Estimates for ideal, clean interfaces

TiAl (101)/BiI3 (0001) by ML-predicted r2SCAN+rVV10 (remark: this method failed a lab check: work of separation) → ideal work of separation 0.9 J/m²
GdSb (100)/Pm (0001) by ML-predicted r2SCAN+rVV10 → ideal work of separation 2.26 J/m²
Au (100)/LuIr2 (111) by ML-predicted r2SCAN+rVV10 → ideal work of separation 3.35 J/m²
Pt (111)/PaIr3 (100) by ML-predicted r2SCAN+rVV10 → ideal work of separation 4.8 J/m²
R-3 Mo3Te4(01-12) on Fm-3m Li2S(111) by ML-predicted r2SCAN+rVV10 (remark: this method failed a lab check: work of separation) → ideal work of separation 0.26 J/m²
CuMnAs (001)/Bi2GeO5 (100) by ML-predicted r2SCAN+rVV10 (remark: this method failed a lab check: work of separation) → ideal work of separation 1.61 J/m²
FeAl6 (100)/BaBiO3 (010) by ML-predicted r2SCAN+rVV10 (remark: this method failed a lab check: work of separation) → ideal work of separation 3.22 J/m²
Bi (01-12)/MgSb2O6 (100) by ML-predicted r2SCAN+rVV10 (remark: this method failed a lab check: work of separation) → ideal work of separation 0.7 J/m²